Surrogate-model predictions

At the ML-predicted HSE06 level, substitutional Cl on the C site adjacent to Li at a site normally held by C in 3C-SiC shows a binding energy in the neutral charge state of 2.67 eV.
According to ML-HSE06, substitutional Bi on the Si sublattice paired with Pd replacing a Si atom in diamond cubic Si (Fd-3m) has a binding energy (attraction positive) for Bi_Si(0) + Pd_Si(-1) → Bi_Si–Pd_Si(-1) of 0.79 eV.
At the ML-HSE06 level, substitutional Ca on the Sr site adjacent to the Cu_Ti substitutional defect in tetragonal SrTiO3 (I4/mcm) shows a stabilization energy of the pair in Ca_Sr(0) + Cu_Ti(-3) → Ca_Sr–Cu_Ti(-3) of -0.08 eV.
At the ML-HSE06 level, a Fe_Ga substitution paired with Hf in place of one Ga atom in monoclinic Ga2O3 shows a binding energy (positive if they attract) (Fe_Ga(0) + Hf_Ga(+1) → Fe_Ga–Hf_Ga(+1)) of 0.06 eV.
According to ML-predicted HSE06, substitutional Hf on the Mo site next to an extra H atom between lattice sites in bulk 2H-MoS2 has a binding energy of the complex formed via Hf_Mo(-1) + H_i(+1) → Hf_Mo–H_i(0) of 0.78 eV.
According to estimated HSE06, the 1NN complex of Y occupying one Sn site with one Fe atom in an interstitial position in litharge-type SnO has a fixed-charge binding energy for Y_Sn(+1) + Fe_i(+1) → Y_Sn–Fe_i(+2) of -0.12 eV.
At the ML-estimated HSE06 level, Sn on Al's site next to Ti on Al's site in θ-Al2O3 shows a binding energy of the 0 complex of 0.4 eV.
According to ML-HSE06, a complex of Li substituting for Hf and Sc on the Hf site in ferroelectric orthorhombic HfO2 has an association energy for Li_Hf(-3) + Sc_Hf(-1) → Li_Hf–Sc_Hf(-4) of -0.39 eV.
According to ML-HSE06, an interstitial Cr atom paired with a single Br atom replacing N at nearest-neighbour distance in 2H-AlN has a binding energy (positive if they attract) (Fermi level at mid-gap) of -0.7 eV.
At the ML-HSE06 level, Cl on the S site next to an extra, interstitial Co atom in 2H-WS2 (P63/mmc) shows a fixed-charge binding energy for Cl_S(0) + Co_i(0) → Cl_S–Co_i(0) of 0.33 eV.
According to ML-HSE06, the C_O-Fe_Mg pair in rock-salt MgO has a binding energy (positive if they attract) (Fermi level at the conduction band's bottom) of 0.52 eV.
According to ML-predicted HSE06, the 1NN complex of a vacancy left by a missing Ge atom with the C_O substitutional defect in argutite (GeO2) has a binding energy associated with C_O(0) + v_Ge(-2) → C_O–v_Ge(-2) of 4.15 eV.